Surrogate-model predictions

{"formula": "baddeleyite (ZrO2)", "case": "nearest-neighbour configuration of the O_i defect and Al substituting for Zr", "xc": "estimated HSE06", "binding energy (positive if they attract) (Fermi level at the host's own trapped hole's level) [eV]": 0.88}
{"formula": "bulk hexagonal BN", "case": "C_N-Nb_B complex", "xc": "estimated HSE06", "reaction energy gain for C_N(-1) + Nb_B(+1) → C_N–Nb_B(0) [eV]": 2.05}
{"formula": "zinc-blende GaSb", "case": "potassium atom at an interstitial site next to interstitial lithium", "xc": "ML-predicted HSE06", "binding energy (positive if they attract) (K_i(+1) + Li_i(+1) + 2 e⁻ → K_i–Li_i(0)) [eV]": 0.03}
{"formula": "ceria (CeO2)", "case": "Li-on-Ce substitution in the first coordination shell of Zr occupying one Ce site", "xc": "ML-HSE06", "binding energy in the neutral charge state [eV]": 0.53}
{"formula": "alpha-quartz SiO2", "sg": "P3221", "case": "nearest-neighbour configuration of Li at an interstitial site and interstitial H", "xc": "estimated HSE06", "binding energy for E_F pinned at mid-gap [eV]": -0.56}
{"formula": "HfZrO4", "sg": "Pc", "case": "Zr monovacancy adjacent to Sr on the Hf sublattice, an ordered alloy", "xc": "ML-predicted HSE06", "E_B (neutral) [eV]": 1.81}
{"formula": "crystalline InGaZnO4, with Ga and Zn ordered in rows", "case": "Al on Ga's site next to Na on Ga's site", "xc": "ML-HSE06", "association energy for Al_Ga(0) + Na_Ga(0) → Al_Ga–Na_Ga(0) [eV]": 0.12}
{"formula": "β-Ga2O3", "sg": "C2/m", "case": "substitutional Li on the Ga sublattice next to substitutional P on the Ga sublattice", "xc": "ML-estimated HSE06", "fixed-charge binding energy (q = +1) [eV]": 1.36}
{"formula": "C", "sg": "Fd-3m", "case": "single As atom replacing C immediately neighbouring a single Sc atom replacing C", "xc": "ML-estimated HSE06", "energy lowering upon pairing, As_C(+1) + Sc_C(-1) → As_C–Sc_C(0) [eV]": 0.4}
{"formula": "β-Si3N4", "case": "nearest-neighbor pair of a Fe_i interstitial and an arsenic atom occupying a nitrogen site", "xc": "ML-estimated HSE06", "pair binding energy (As_N(0) + Fe_i(-2) → As_N–Fe_i(-2)) [eV]": 1.06}
{"formula": "zinc-blende CdTe", "sg": "F-43m", "case": "Ge-on-Cd substitution as a nearest neighbour of the Zn-on-Cd substitution", "xc": "ML-predicted HSE06", "binding energy (positive if they attract) (between neutral defects) [eV]": 0.11}
{"formula": "hexagonal La2O3", "case": "Mg occupying one La site adjacent to In substituting for La", "xc": "estimated HSE06", "stabilization energy of the pair in In_La(0) + Mg_La(-1) → In_La–Mg_La(-1) [eV]": 0.2}
{"formula": "bulk 2H-MoS2", "case": "first-neighbour pair formed by a single Ti atom replacing Mo and a single Ga atom replacing Mo", "xc": "ML-estimated HSE06", "binding energy of the neutral pair [eV]": 0.27}
{"formula": "diamond cubic Si", "sg": "Fd-3m", "case": "Cr_i-Si_i complex", "xc": "surrogate HSE06", "binding energy evaluated at the valence band's top [eV]": 0.32}
{"formula": "wurtzite GaN", "case": "nearest-neighbor pair of substitutional zinc on the gallium sublattice and substitutional rhenium on the gallium sublattice", "xc": "ML-HSE06", "fixed-charge binding energy for Re_Ga(+2) + Zn_Ga(-1) → Re_Ga–Zn_Ga(+1) [eV]": 1.06}
{"formula": "MgO", "sg": "Fm-3m", "case": "Sc_Mg substitutional defect and Sr at a site normally held by Mg on neighbouring sites", "xc": "estimated HSE06", "Fermi-level-dependent binding energy at the conduction band's bottom [eV]": 0.22}
{"formula": "C-type Y2O3", "case": "zinc replacing an yttrium atom beside substitutional copper on the yttrium sublattice", "xc": "estimated HSE06", "energy lowering upon pairing, Cu_Y(-1) + Zn_Y(-1) → Cu_Y–Zn_Y(-2) [eV]": 0.32}
{"formula": "tetragonal SrTiO3", "sg": "I4/mcm", "case": "Lu substituting for Ti directly beside S substituting for O", "xc": "ML-estimated HSE06", "energy lowering upon pairing, Lu_Ti(-1) + S_O(+4) → Lu_Ti–S_O(+3) [eV]": 0.18}
{"formula": "Si2N2O", "sg": "Cmc21", "case": "complex of Ge at a Si site and Y replacing a Si atom", "xc": "ML-HSE06", "binding energy for E_F pinned at mid-gap [eV]": 0.07}
{"formula": "anatase TiO2", "sg": "I41/amd", "case": "P on O's site next to Y on Ti's site", "xc": "ML-estimated HSE06", "equilibrium binding energy at the host's own trapped hole's level [eV]": 0.08}
{"formula": "rhombohedral LaAlO3", "case": "Fe on La's site next to interstitial Fe", "xc": "surrogate HSE06", "binding energy (positive if they attract) (Fe_La(0) + Fe_i(+3) → Fe_La–Fe_i(+3)) [eV]": 1.06}
{"formula": "zinc-blende GaP", "sg": "F-43m", "case": "Se on the P sublattice next to substitutional F on the P site", "xc": "estimated HSE06", "binding energy for all-neutral constituents [eV]": 1.06}
{"formula": "hafnon, HfSiO4", "case": "interstitial Na atom with Sn occupying one Si site as its nearest neighbour", "xc": "estimated HSE06", "binding energy for all-neutral constituents [eV]": 1.31}
{"formula": "monoclinic HfO2", "sg": "P21/c", "case": "N_i defect in the first coordination shell of the Hf vacancy", "xc": "surrogate HSE06", "binding energy (positive if they attract) (v_Hf(-4) + N_i(-1) → v_Hf–N_i(-5)) [eV]": -0.01}
{"formula": "zinc-blende InP", "case": "silicon atom occupying an indium site next to tungsten at an indium site", "xc": "surrogate HSE06", "binding energy (positive if they attract) (Si_In(+1) + W_In(+3) → Si_In–W_In(+4)) [eV]": -0.83}
{"formula": "bixbyite In2O3", "case": "Mn occupying one In site in the first coordination shell of Zn at a site normally held by In", "xc": "ML-HSE06", "binding energy (positive if they attract) (Mn_In(+1) + Zn_In(+1) → Mn_In–Zn_In(+2)) [eV]": 0.4}
{"formula": "germanium", "case": "nearest-neighbor pair of interstitial hydrogen and chlorine on the germanium site", "xc": "estimated HSE06", "binding energy (positive if they attract) (between neutral defects) [eV]": 2.22}
{"formula": "zircon, ZrSiO4", "case": "La_Zr-Mo_Zr pair", "xc": "ML-estimated HSE06", "pair binding energy at total charge +1 [eV]": 0.66}
{"formula": "rutile GeO2", "case": "nearest-neighbor pair of a Ge_O substitution and Ca substituting for Ge", "xc": "surrogate HSE06", "energy lowering upon pairing, Ca_Ge(0) + Ge_O(+4) → Ca_Ge–Ge_O(+4) [eV]": 5.86}
{"formula": "zinc-blende AlAs", "case": "Si on Al's site next to Zr on Al's site", "xc": "ML-HSE06", "binding energy of the pair in charge state 0 [eV]": 0.48}
{"formula": "4H-SiC", "case": "B on C's site next to interstitial F", "xc": "surrogate HSE06", "neutral complex dissociation energy [eV]": 3.18}
{"formula": "zinc-blende GaAs", "case": "Ag_Ga-Re_Ga complex", "xc": "estimated HSE06", "complex binding energy for total charge -2 [eV]": 0.12}